Neither calculated nor measured, every value below is a machine-learned model's estimate of what the named method would find. Some random noise has been added.

In this work, the dopant segregation energy (best interface site relative to the semiconductor interior, negative if the interface is preferred) for Cr (bcc) on Si(111) with a single H interstitial at the interface (remark: an idealized interface) at the surrogate r2SCAN level is -1.4 eV.
The surrogate r2SCAN data give the segregation energy (minimum dopant energy over interface sites minus its energy within the semiconductor) for Na at an interstitial site at the boundary between Si(001) and a film of ScPt3 (remark: an idealized interface) as -1.6 eV.
Surrogate r2SCAN puts the interfacial segregation energy (energy at the preferred interface site, taking the semiconductor interior as zero) for Nb4N5 (relaxed from COD 1539323) on Si(001) with a substitutional B atom at the interface (remark: an idealized interface) at about -0.9 eV.
Going by surrogate r2SCAN+rVV10, the interfacial work of separation for an interface holding S at an areal density of 8.6 nm^-2 between Be(0001) and Nb-ended aluminium diboride-type NbB2(0001) (remark: this method has passed no lab check, and failed one on pairs that react) should be 0.6 J/m².
In surrogate HSE06, the binding energy (neutral pair relative to its separate neutral parts, positive if bound) associated with a complex of an interstitial vanadium atom and the Se_O substitutional defect at nearest-neighbour separation in CeO2 is 0.1 eV.
What does surrogate r2SCAN give for the segregation energy (dopant energy at the best interface site minus that inside the semiconductor) of F at an interstitial site at the Si(001) face beneath a layer of Pt3Sn (relaxed from COD 1523555) (remark: an idealized interface)? -1.5 eV.
[surrogate HSE06] The defect binding energy (pair and separate parts all uncharged, positive means bound) for Zr substituting for W and the Ni interstitial side by side in WSe2 (P63/mmc) is 2.03 eV.
In the surrogate r2SCAN description of N on the Si sublattice at the Si(111) face beneath a layer of LaB6 (relaxed from COD 2104747) (remark: an idealized interface), the segregation energy (best interface site versus semiconductor bulk, negative values favour pile-up) is -2.5 eV.
Surrogate r2SCAN+rVV10 predicts the relaxed film-substrate work of separation for Ni(001)/PtCoO2(01-12) (delafossite structure) with an amount of H equivalent to 1/3 ML between film and substrate (remark: this method has passed no lab check, and failed one on pairs that react) to be 2.71 J/m2.
Our surrogate HSE06 estimate of the binding energy (energy released when two neutral defects form a neutral pair) for Hf on the Zn sublattice and interstitial Nb on neighbouring sites in wurtzite ZnO is -0.3 eV.
System: a film of TiN(001) on baddeleyite-type ZrO2(-111) with O at 0.50 monolayer coverage at the interface (remark: this method failed a lab check: a work of adhesion's change between two substrates); functional: surrogate r2SCAN+rVV10; work of separation (relaxed separated slabs minus the joined interface, per unit area, with the impurity on its preferred side): 0.53 J/m².
We consider Pd(001) in contact with rock salt-type MgO(110) across an interface containing 14.1 C atoms per square nanometre (remark: not checked against measurements), for which the surrogate r2SCAN work of separation after relaxation is 1.59 J/m².
